Estimated by a model fitted to DFT

## bixbyite In2O3, nearest-neighbour pair of the Ca_In substitutional defect and one Hf atom in place of a host In atom
estimated HSE06 results
binding energy of the 0 complex: 0.54 eV